Surrogate-model predictions (not calculations):

CaSeO4 [I-4] was studied in ML-DFT-HSE06, where its estimated band gap E<sub>g</sub> equals 6.29 eV.
HfPb3S6O2 [P21] was studied in ML-DFT-HSE06, where its estimated band gap E<sub>g</sub> equals 1.60 eV.
Within ML-GW (G0W0 from HSE06), HgIn<sub>15</sub>As<sub>15</sub>S [Cm, monoclinic] is found to have an estimated band gap E<sub>g</sub> of 0.46 eV.
Within ML-DFT-HSE06, MgYO(LaO3) [Pnma] is found to have an estimated band gap E<sub>g</sub> of 4.89 eV.
Within ML-DFT-HSE06, Mn(N<sub>2</sub>H<sub>4</sub>)(SO<sub>4</sub>) [Pccn, orthorhombic] is found to have an estimated band gap E<sub>g</sub> of 5.12 eV.
CsPuBr4 [C2/m] was studied in ML-DFT-HSE06, where its estimated band gap E<sub>g</sub> equals 3.11 eV.
Within ML-PBE0, Ag<sub>8</sub>Pd(BGe<sub>4</sub>N<sub>4</sub>)<sub>7</sub>(GeN)<sub>4</sub> [Cm, monoclinic] is found to have an estimated band gap E<sub>g</sub> of 1.34 eV.
Na2Li2SSi2 [R-3m] was studied in ML-DFT-HSE06, where its estimated band gap E<sub>g</sub> equals 0.94 eV.
rankinite (Ca<sub>3</sub>Si<sub>2</sub>O<sub>7</sub>) was studied in ML-DFT-HSE06, where its estimated band gap E<sub>g</sub> equals 6.31 eV.
Within ML-DFT-HSE06, BiYRuO<sub>6</sub> [P4<sub>2</sub>nm, tetragonal] is found to have an estimated band gap E<sub>g</sub> of 1.11 eV.
K<sub>2</sub>BaAuBO<sub>3</sub> [P6<sub>3</sub>/mmc, hexagonal] was studied in ML-DFT-HSE06, where its estimated band gap E<sub>g</sub> equals 2.69 eV.
K<sub>4</sub>Zr<sub>4</sub>Be<sub>2</sub>Se<sub>3</sub>S<sub>9</sub> [C2/m, monoclinic] was studied in ML-DFT-HSE06, where its estimated band gap E<sub>g</sub> equals 1.73 eV.
Ca2HfTiSi2O10 [P-1] was studied in ML-PBE0, where its estimated band gap E<sub>g</sub> equals 5.88 eV.
Fe<sub>3</sub>Se<sub>4</sub>S<sub>2</sub> [Pm, monoclinic] was studied in ML-DFT-HSE06, where its estimated band gap E<sub>g</sub> equals 1.70 eV.
Within ML-DFT-HSE06, Be4SiSnGe2As4P4 [P-4m2] is found to have an estimated band gap E<sub>g</sub> of 1.01 eV.
CaMnBeP<sub>2</sub> [P3m1, trigonal] was studied in ML-DFT-HSE06, where its estimated band gap E<sub>g</sub> equals 1.31 eV.
Fr<sub>4</sub>MnCl<sub>6</sub> [R-3c, rhombohedral] was studied in ML-DFT-HSE06, where its estimated band gap E<sub>g</sub> equals 4.80 eV.
Within ML-DFT-HSE06, Cs<sub>2</sub>NbSe<sub>2</sub>Br<sub>4</sub> [I4/mmm, tetragonal] is found to have an estimated band gap E<sub>g</sub> of 1.41 eV.
TlMoO<sub>2</sub>(PO<sub>4</sub>) [Fddd, orthorhombic] was studied in ML-DFT-HSE06, where its estimated band gap E<sub>g</sub> equals 3.85 eV.
Within ML-DFT-HSE06, FeZnMn(PO<sub>4</sub>)<sub>2</sub> [P-1, triclinic] is found to have an estimated band gap E<sub>g</sub> of 3.68 eV.
Sc<sub>4</sub>TaP<sub>2</sub>N<sub>3</sub> [I4, tetragonal] was studied in ML-DFT-HSE06, where its estimated band gap E<sub>g</sub> equals 0.00 eV.
Ge12H8CuN5S2 [P-1] was studied in ML-DFT-HSE06, where its estimated band gap E<sub>g</sub> equals 1.72 eV.
Ca<sub>2</sub>ZnCdO<sub>4</sub> [R-3c, rhombohedral] was studied in ML-DFT-HSE06, where its estimated band gap E<sub>g</sub> equals 3.30 eV.
Within ML-DFT-HSE06, NH<sub>4</sub>SrBP<sub>2</sub>O<sub>8</sub> [P-1, triclinic] is found to have an estimated band gap E<sub>g</sub> of 7.46 eV.
Zn<sub>3</sub>Sn<sub>2</sub>O<sub>7</sub> [Cmc2<sub>1</sub>, orthorhombic] was studied in ML-DFT-HSE06, where its estimated band gap E<sub>g</sub> equals 2.98 eV.
Within ML-DFT-HSE06, ordered BaMgTe0.5Se0.5S [P3m1] is found to have an estimated band gap E<sub>g</sub> of 2.09 eV.
Sr2ZrSnN4 [I-4] was studied in ML-evGW0, where its estimated band gap E<sub>g</sub> equals 3.43 eV.
C<sub>2</sub>H<sub>8</sub>Cl<sub>4</sub>O<sub>4</sub>S<sub>2</sub> [P-1, triclinic] was studied in ML-DFT-HSE06, where its estimated band gap E<sub>g</sub> equals 5.49 eV.
Ta<sub>12</sub>H<sub>17</sub>C<sub>6</sub>O<sub>2</sub> [P312, trigonal] was studied in ML-DFT-HSE06, where its estimated band gap E<sub>g</sub> equals 0.00 eV.
Ba<sub>2</sub>P<sub>3</sub> [Cm, monoclinic] was studied in ML-HSE06+D3, where its estimated band gap E<sub>g</sub> equals 0.93 eV.
Sr3SnOSe4 [Pca21] was studied in ML-DFT-HSE06, where its estimated band gap E<sub>g</sub> equals 2.68 eV.
Ba<sub>3</sub>GaAs<sub>3</sub> [Cmce, orthorhombic] was studied in ML-DFT-HSE06, where its estimated band gap E<sub>g</sub> equals 1.08 eV.